La₃Sn₇/AlGaN₂(10-10)
functional: ML-r2SCAN with HSE06 band edges
remark: this method failed a lab check
electron barrier: 1.90 eV

WN on AlP(001)
functional: ML-r2SCAN with HSE06 band edges
remark: this method failed a lab check
electron barrier: 0.57 eV

ZrNi₃/6H-SiC(000-1)
functional: ML-r2SCAN with HSE06 band edges
remark: this method failed a lab check
electron barrier: 1.13 eV

W₂B/c-BN(001)
functional: ML-r2SCAN with HSE06 band edges
remark: this method failed a lab check
electron barrier: 2.96 eV

Pt₅Ga₃/Si(100)
functional: ML-r2SCAN with HSE06 band edges
remark: this method failed a lab check
electron barrier: 0.69 eV

NbRh on 3C-SiC(001)
functional: ML-r2SCAN with HSE06 band edges
remark: this method failed a lab check
electron barrier: 0.64 eV

ZrIr₂/GaN(0001)
functional: ML-r2SCAN with HSE06 band edges
remark: this method failed a lab check
electron barrier: 1.00 eV

ScB12 on Si(111)
functional: ML-r2SCAN with HSE06 band edges
remark: this method failed a lab check
electron barrier: 0.42 eV

Ti₂Ga/Ga₂AsP(110)
functional: ML-r2SCAN with HSE06 band edges
remark: this method failed a lab check
electron barrier: 0.89 eV

PdSn₃/SiGe(110)
functional: ML-r2SCAN with HSE06 band edges
remark: this method failed a lab check
electron barrier: 0.83 eV

MgEr on InP(001)
functional: ML-r2SCAN with HSE06 band edges
remark: this method failed a lab check; 4f levels left out
electron barrier: 0.05 eV

VPd3 on BAs(110)
functional: ML-r2SCAN with HSE06 band edges
remark: this method failed a lab check
electron barrier: 1.48 eV

HfSi₂/GaN(000-1)
functional: ML-r2SCAN with HSE06 band edges
remark: this method failed a lab check
electron barrier: 0.90 eV

NbSn₂/InGaP₂(001)
functional: ML-r2SCAN with HSE06 band edges
remark: this method failed a lab check
electron barrier: 0.93 eV

ErSb/4H-SiC(0001)
functional: ML-r2SCAN with HSE06 band edges
remark: this method failed a lab check; 4f levels left out
electron barrier: 1.46 eV

ScAu/AlP(001)
functional: ML-r2SCAN with HSE06 band edges
remark: this method failed a lab check
electron barrier: 0.30 eV

PtTe/GaN(10-10)
functional: ML-r2SCAN with HSE06 band edges
remark: this method failed a lab check
electron barrier: 1.43 eV

CoIn₂/GaSb(110)
functional: ML-r2SCAN with HSE06 band edges
remark: this method failed a lab check
electron barrier: 0.44 eV

HfGe/β-Ga₂O₃(100)
functional: ML-r2SCAN with HSE06 band edges
remark: this method failed a lab check
electron barrier: 0.12 eV

ZrGe/ZnO(0001)
functional: ML-r2SCAN with HSE06 band edges
remark: this method failed a lab check
electron barrier: -0.77 eV

TaNi2 on Si(111), with segregated Zn
functional: ML-r2SCAN with HSE06 band edges
remark: this method failed a lab check
electron barrier: 0.59 eV

Nb3Au on diamond(111)
functional: ML-r2SCAN with HSE06 band edges
remark: this method failed a lab check
electron barrier: 3.96 eV

VRh₃/GaAs(100)
functional: ML-r2SCAN with HSE06 band edges
remark: this method failed a lab check
electron barrier: 0.66 eV

LaSi on InGaP2(001)
functional: ML-r2SCAN with HSE06 band edges
remark: this method failed a lab check
electron barrier: 0.55 eV

YPt₃/O-terminated diamond(100)
functional: ML-r2SCAN with HSE06 band edges
remark: this method failed a lab check
electron barrier: 3.81 eV

ErS/AlP(001)
functional: ML-r2SCAN with HSE06 band edges
remark: this method failed a lab check; 4f levels left out
electron barrier: 0.67 eV

PdSn4 on InGaP2(110)
functional: ML-r2SCAN with HSE06 band edges
remark: this method failed a lab check
electron barrier: 0.96 eV

YTe/AlAs(001)
functional: ML-r2SCAN with HSE06 band edges
remark: this method failed a lab check
electron barrier: 0.76 eV

C₄₉-TiSi₂/GaN(0001)
functional: ML-r2SCAN with HSE06 band edges
remark: this method failed a lab check
electron barrier: 0.52 eV

MgEr on Si(111)
functional: ML-r2SCAN with HSE06 band edges
remark: this method failed a lab check; 4f levels left out
electron barrier: 0.26 eV

PtAl₂/Ga₂AsP(001)
functional: ML-r2SCAN with HSE06 band edges
remark: this method failed a lab check
electron barrier: 1.16 eV

Mg2La on H-terminated diamond(110)
functional: ML-r2SCAN with HSE06 band edges
remark: this method failed a lab check
electron barrier: 4.50 eV